Properties predicted by machine learning for real and hypothetical materials (not simulated directly):

With ML-r²SCAN+rVV10, we obtain for the VS2/1L-MoS2 junction an unrelaxed work of separation W_sep of 0.33 J/m^2.
With ML-r²SCAN+rVV10, we obtain for the ZrC (100)/1L-GaTe junction an unrelaxed work of separation W_sep of 0.44 J/m^2.
With ML-r²SCAN+rVV10, we obtain for the Ta (110)/1L-SnSe junction an unrelaxed work of separation W_sep of 4.30 J/m^2.
With ML-r²SCAN+rVV10, we obtain for the ZrSiSe/1L-HfS2 junction an unrelaxed work of separation W_sep of 0.25 J/m^2.
With ML-r²SCAN+rVV10, we obtain for the Bi (01-12)/1L-Bi2Se3 junction an unrelaxed work of separation W_sep of 0.35 J/m^2.
Calculations on the VN (100)/1L-SnS2 junction with ML-r²SCAN+rVV10 yield an unrelaxed work of separation W_sep of 0.86 J/m^2.
With ML-r²SCAN+rVV10, we obtain for monolayer WSSe (Se side down) on Mg(10-10) an unrelaxed work of separation W_sep of 0.43 J/m^2.
Calculations on the Ta (111)/1L-ZrS2 junction with ML-r²SCAN+rVV10 yield an unrelaxed work of separation W_sep of 2.98 J/m^2.
Calculations on the Ti (0001)/1L-BiOCl junction with ML-r²SCAN+rVV10 yield an unrelaxed work of separation W_sep of 5.40 J/m^2.
Calculations on the CoSi2 (111)/1L-SnO junction with ML-r²SCAN+rVV10 yield an unrelaxed work of separation W_sep of 1.21 J/m^2.
Calculations on the Bi (0001)/1L-antimonene junction with ML-r²SCAN+rVV10 yield an unrelaxed work of separation W_sep of 0.31 J/m^2.
With ML-r²SCAN+rVV10, we obtain for monolayer WSSe (S side down) on Co(10-10) an unrelaxed work of separation W_sep of 1.12 J/m^2.